Estimates, from a fitted model

Each compound, then its ML-estimated Debye temperature Θ_D [K]
LaNi₀.₈Co₁.₂Sb₂ = 280
Cs₂Ba₂NiSe₂S₂ = 170
Ba₀.₁₂Ca₂.₈₈Pd = 210
SrCr₂Sb₂ = 210
monoclinic Ba₂TiSnO₆ [C2/m, monoclinic] = 510
tetragonal Ba₂MgZn₂P₂O₂ [I4/mmm, tetragonal] = 320
MgSnSb₂ = 220
ErPd₂P₂ = 290
Lu0.6Tb1.4S3 = 280
CuHg2InS4 = 200
LiCaGa4 = 330
TbInO₄ = 430
AgHgI₂Br = 94
SmGaSn = 280
Cu₀.₅₅Rh₀.₄₅ = 380
PbB₃ = 360
LaBiW₃Se₅S₄ = 220
GaAs₀.₉₁P₀.₀₉ = 350
Ga₁₂Pr₂Cu = 300
Zr₀.₄Ho₀.₆Tc₂ = 250
SrSnTe₂ = 190
CaPt5P [P4/mmm] = 250
YAlTe = 260
BaAg2GeSe3S = 180
Zr5Ge2.29Ru0.71 = 310
GdZn0.91Ga0.09 = 230
Fe₀.₅₅Ni₀.₄₅ = 400
TaSe1.8Te0.2 = 190
LuNb4As2 = 330
RbZnBi = 160
ZrLi₂In = 330
Sr₂FeReS₆ = 270